{"compound": "LaGaO3", "space_group": "R-3c", "system": "Br on O's site, in the growth that favours it most", "method": "ML-r²SCAN with HSE06 band edges", "remark": "further charges may be stable", "formation energy with Fermi level in mid gap [eV]": 3.65}
{"compound": "monoclinic ZrTiBaS5", "space_group": "C2/c", "method": "ML-HSE06", "electronic permittivity": 7.82}
{"compound": "KTaO3/Ca0.5Pb0.5SnO3, coherently strained to (001)-oriented KSbO3", "method": "an ML model of a dielectric-dependent hybrid with spin–orbit coupling", "remark": "this method failed a lab check", "electron barrier from the first layer into the second [eV]": 0.51}
{"compound": "monoclinic MoCoSr2O6", "space_group": "P2_1/c", "method": "ML-r²SCAN+U and HSE06", "electronic permittivity": 4.86}
{"compound": "amorphous As73Y18Al9 oxynitride with 38% N", "method": "ML-HSE06", "remark": "a learned potential made the glass", "predicted gap with tail states [eV]": 3.47}
{"compound": "trigonal Bi3Mg10Ba2Sb5", "space_group": "P-3m1", "method": "ML-r²SCAN+rVV10", "formation energy [eV per atom]": -0.67}
{"compound": "Si-Zr-Ta-Al-O glass (cation ratio Si:Zr:Ta:Al = 39:26:20:15)", "method": "ML-r²SCAN+rVV10", "remark": "a learned potential made the glass", "Young's modulus [GPa]": 85}
{"compound": "two-layer Nb2GeTe4 slab", "method": "ML-r²SCAN+rVV10", "remark": "this method failed a lab check", "work of separation [J/m²]": 0.328}
{"compound": "hexagonal Au4Mo8N3O3", "space_group": "P-6m2", "method": "ML-r²SCAN", "shear modulus [GPa]": 84}
{"compound": "monoclinic Rh5Fe2Y2", "space_group": "P2", "method": "ML-r²SCAN", "bulk modulus [GPa]": 158}
{"compound": "GaAs0.9375Sb0.0625/Si on Ge(001)", "method": "ML-HSE06 with spin–orbit coupling", "remark": "this method failed a lab check", "hole barrier from the first layer into the second [eV]": 0.16}
{"compound": "In2AsP(110)/Pd5In3 interface", "method": "ML-r²SCAN", "interface energy [J/m²]": 0.64}
{"compound": "ZnTe(110)/ScCu interface", "method": "ML-r²SCAN", "interface energy [J/m²]": -0.54}
{"compound": "La3W/amorphous ZrO2 interface", "method": "ML-r²SCAN", "remark": "a learned potential made the glass; this method failed a lab check", "effective work function [eV]": 3.57}
{"compound": "Pd5As", "space_group": "Cmmm", "method": "ML-r²SCAN", "plasma frequency [eV]": 4.20}
{"compound": "Na0.5Ag0.5TaO3/LaAl0.75In0.25O3, coherently strained to (001)-oriented K0.5Ag0.5NbO3", "method": "an ML model of a dielectric-dependent hybrid with spin–orbit coupling", "remark": "this method failed a lab check", "electron barrier from the first layer into the second [eV]": 2.27}